Machine-learning estimates, not calculations

1. HfO2 in Pca21, single Nb atom replacing Hf in the first coordination shell of Sr substituting for Hf: surrogate HSE06 (remark: shallow levels aren't counted) location of ε(+1/-1) above the valence band edge 1.06 eV